Estimates, from a fitted model

ML-estimated index n:
Ge4Pb0.8Cd0.2O9 (C2): 1.92
thulium lead oxide Tm2PbO4: 2.19
Tl2MoF6: 1.73
Si2Pb4C4Cl6O9: 1.89
ZnSe3Pd: 3.69
lithium hafnium aluminum oxide LiHfAlO4 (Imma): 1.85
cesium rubidium bromide Cs0.95Rb0.05Br: 1.68
H4ClP: 1.69
K2Co2(SO4)3: 1.59
Ca2NiSi2O7: 1.67
Rb0.9Cs0.1IO4: 1.60
strontium yttrium vanadium oxide Sr3YV3O12: 1.90
potassium yttrium aluminum fluoride K9Y2Al3F24: 1.37
NaMg4SbO7: 1.76
cesium rubidium iron chloride Cs3RbFeCl6: 1.60
lithium silver oxide Li3AgO2: 2.01